Approximate values from a learned model for possibly hypothetical materials.

melt-quenched amorphous As₀.₄₇Sb₀.₂₉Se₀.₂₄ by ML-r2SCAN with HSE06's shift (remark: a learned potential made the glass; this method failed a lab check) => estimated optical band gap (Tauc) 0.70 eV